Machine-learning estimates for known or invented materials.

Task: estimate the ML-DFT-r2SCAN result for MgNb4Al2Fe8Ni8 [No. 115].
Answer: formation enthalpy -0.16 eV atom⁻¹

Q: What does ML-DFT-r2SCAN give for Sc6FeIr2 [P-62m]?
A: The formation enthalpy is -0.51 eV atom⁻¹.